Machine-learning estimates, not calculations

When the cubic Pt(111)/tetragonal HfH2(101) interface is calculated with ML-r2SCAN+rVV10, the interfacial work of separation is 4.15 J m-2.

When the cubic TiRe(110)/cubic MgCu2(111) interface is calculated with ML-r2SCAN+rVV10, the interfacial work of separation is 3.86 J m-2.

We ran ML-r2SCAN+rVV10 on I4/mcm Co2B(101) on Cmcm BaPd(010) and found that its interfacial work of separation is 1.89 J m-2.

When Cmcm CaAg(001) on P42/mnm NiF2(100) is calculated with ML-r2SCAN+rVV10 (remark: this method failed a lab check: work of separation), the interfacial work of separation is 0.82 J m-2.

We ran ML-r2SCAN+rVV10 on Fm-3m Co2MnAl(110) on Fm-3m YSe(100) and found that its interfacial work of separation is 1.86 J m-2.

When the hexagonal LaCu2(0001)/cubic CaTe(100) interface is calculated with ML-r2SCAN+rVV10 (remark: this method failed a lab check: work of separation), the interfacial work of separation is 0.9 J m-2.

When P-4m2 AlInP2(100) [zincblende (110)] on Pmc21 ScAlN2(110) [wurtzite (10-10)] is calculated with ML-r2SCAN+rVV10, the interfacial work of separation is 1.37 J m-2.

We ran ML-r2SCAN+rVV10 on the orthorhombic GeSe(100)/orthorhombic BaCu4S3(011) interface and found that its interfacial work of separation is 0.58 J m-2.

When Fm-3m Li2Se(110) on C2/m Ga2O3(100) is calculated with ML-r2SCAN+rVV10, the interfacial work of separation is 0.67 J m-2.

We ran ML-r2SCAN+rVV10 on the hexagonal NaO(0001)/trigonal HfS2(0001) interface and found that its interfacial work of separation is 0.58 J m-2.

When the tetragonal Mo2N(001)/cubic CsPbF3(100) interface is calculated with ML-r2SCAN+rVV10 (remark: this method failed a lab check: work of separation), the interfacial work of separation is 1.01 J m-2.

We ran ML-r2SCAN+rVV10 on the cubic HoRh(110)/cubic LiH(100) interface (remark: this method failed a lab check: work of separation) and found that its interfacial work of separation is 1.1 J m-2.

When Immm Nb3B4(001) on Pm-3m ScPt(110) is calculated with ML-r2SCAN+rVV10, the interfacial work of separation is 3.5 J m-2.

When Pm-3m LaCd(111) on P63/mmc Zn(0001) is calculated with ML-r2SCAN+rVV10, the interfacial work of separation is 1.9 J m-2.

We ran ML-r2SCAN+rVV10 on P63/m AcCl3(10-10) on Pnma Ca2Ge(100) and found that its interfacial work of separation is 0.36 J m-2.

When the cubic TaIr3(100)/hexagonal YB2(10-10) interface is calculated with ML-r2SCAN+rVV10, the interfacial work of separation is 6.28 J m-2.

When P-3m1 MgBe2N2(0001) on Pnma TlAgTe(001) is calculated with ML-r2SCAN+rVV10, the interfacial work of separation is 0.26 J m-2.

When the tetragonal TiAl(001)/tetragonal Zr3Ge(100) interface is calculated with ML-r2SCAN+rVV10, the interfacial work of separation is 3.75 J m-2.

We ran ML-r2SCAN+rVV10 on the cubic ZrRu(110)/cubic CdS(110) interface (remark: this method failed a lab check: work of separation) and found that its interfacial work of separation is 2.33 J m-2.

We ran ML-r2SCAN+rVV10 on the hexagonal FeSn(10-10)/cubic ZrMo2(110) interface and found that its interfacial work of separation is 3.4 J m-2.

We ran ML-r2SCAN+rVV10 on the cubic CoSi(100)/tetragonal SrS2(001) interface (remark: this method failed a lab check: work of separation) and found that its interfacial work of separation is 2.18 J m-2.

We ran ML-r2SCAN+rVV10 on the tetragonal NbP(001)/tetragonal MnF2(110) interface (remark: this method failed a lab check: work of separation) and found that its interfacial work of separation is 2.04 J m-2.

When the cubic Pd3Sn(110)/trigonal CaMg2As2(10-11) interface is calculated with ML-r2SCAN+rVV10 (remark: this method failed a lab check: work of separation), the interfacial work of separation is 1.83 J m-2.

When the cubic Si(110)/monoclinic Ca3WO6(001) interface is calculated with ML-r2SCAN+rVV10, the interfacial work of separation is 1.61 J m-2.

When the monoclinic Ta2O5(100)/cubic Rb2O(111) interface is calculated with ML-r2SCAN+rVV10, the interfacial work of separation is 0.56 J m-2.

When the hexagonal WN(10-10)/hexagonal WC(11-20) interface is calculated with ML-r2SCAN+rVV10, the interfacial work of separation is 3.37 J m-2.

We ran ML-r2SCAN+rVV10 on the tetragonal In(101)/orthorhombic Ca3GeO(110) interface (remark: this method failed a lab check: work of separation) and found that its interfacial work of separation is 1.39 J m-2.

We ran ML-r2SCAN+rVV10 on the W(110) [Im-3m]/cubic BeS(110) interface (remark: this method failed a lab check: work of separation) and found that its interfacial work of separation is 1.78 J m-2.

We ran ML-r2SCAN+rVV10 on the cubic NbC(100)/tetragonal BAsO4(100) interface (remark: this method failed a lab check: work of separation) and found that its interfacial work of separation is 0.66 J m-2.

We ran ML-r2SCAN+rVV10 on the cubic MgAg(100)/monoclinic CuAl(001) interface and found that its interfacial work of separation is 2.21 J m-2.

We ran ML-r2SCAN+rVV10 on the rhombohedral SrSn2As2(0001)/hexagonal Ti2GaC(0001) interface and found that its interfacial work of separation is 2.03 J m-2.

When I4/mcm Ta2Ni(211) on Fm-3m Ag(111) is calculated with ML-r2SCAN+rVV10, the interfacial work of separation is 3.09 J m-2.